crystal; symmetry; case; method; result
Hf3GeAg; Cmcm; (001) surface; ML-r2SCAN; r²SCAN adsorption energy of O -3.5 eV
ZnBeTe₂; Pmn2₁, #31; (010) surface; ML-r2SCAN+rVV10; surface energy γ 0.4 J/m^2